Machine-learning estimates for real and hypothetical materials (not calculations):

ML-r2SCAN run on PtIrSi (space group Pnma) finished: reflectance at 650 nm = 53.4 %
ML-r2SCAN+U run on Na3Fe2(VO4)3 (space group P21/c), at 300 K finished: 90% thermal conductivity accumulation frequency = 236 cm^-1
ML-r2SCAN+rVV10 run on CrCu2K2Te4 (space group C2/m) finished: 11 component of the elastic stiffness tensor in Voigt notation = 52 GPa
ML-HSE06 run on Cs7UBi2H5Au (space group P63/mmc) finished: estimated smallest direct gap = 1.53 eV